# Values estimated by a neural network (not first-principles results)

formula	space group	method	sunlight absorbed by an opaque piece [%]
hexagonal ZrMo3Ge2	P63/mmc, hexagonal	ML-DFT (r2SCAN)	41.2